Please note that all values here are machine-learned estimates of the indicated method's results, not actual calculations or measurements. Some random noise has been added.

ML-r2SCAN+rVV10 work of separation (relaxed, with the impurity staying on whichever surface gives the lower energy) for FeB-type TiSi(210) covered first with S at 1.67 monolayer coverage and then with Sb(0001) (remark: this method has passed no lab check, and failed one on pairs that react): about 0.5 J/m².
The ML-r2SCAN+rVV10 data give the interfacial work of separation for Pd-ended delafossite-type PdCoO2(0001) covered first with C at a coverage of 0.38 ML and then with Ni(001) (remark: this method has passed no lab check, and failed one on pairs that react) as 4.5 J/m².
Within the ML-r2SCAN+rVV10 approximation, the relaxed interfacial work of separation for ZrO2(111) (baddeleyite structure) covered first with 8.8 atoms of Ti per square nanometre and then with Cd(0001) (remark: this method failed a lab check: a work of adhesion's change between two substrates) takes the value 2.6 J/m2.
We consider a layer of Au(111) on a substrate of C49-type TiSi2(010) with 7.2 atoms/nm² of Si sandwiched between them (remark: this method has passed no lab check, and failed one on pairs that react), for which the ML-r2SCAN+rVV10 impurity-modified work of separation is 2.16 J/m2.
For the Rh(001)/ScPO4(100) (zircon structure) interface after the addition of S at 5.3 atoms per nm² (remark: this method failed a lab check: a work of adhesion's change between two substrates), the relaxed adhesion energy (work per area to split the interface, minimized over which surface keeps the impurity) expected from ML-r2SCAN+rVV10 is about 0.4 J/m².
System: the interface between K(110) and rock salt-type TiN(110) containing 0.83 ML of N (remark: this method has passed no lab check, and failed one on pairs that react); functional: ML-r2SCAN+rVV10; work of separation after relaxation: 1.83 J/m².
The ML-r2SCAN+rVV10 prediction for the relaxed adhesion energy (work per area to split the interface, minimized over which surface keeps the impurity) of Ag(111) on Si-ended A15-type V3Si(111) with a sheet density of 1.3e15 O atoms per cm² where the two meet (remark: this method has passed no lab check, and failed one on pairs that react) is about 0.9 J/m2.
For the Ir(111)/BaO-ended BaSnO3(001) (cubic perovskite structure) interface with 0.44 ML of S (remark: not checked against measurements), the ML-r2SCAN relaxed work of adhesion is 0.4 J/m².
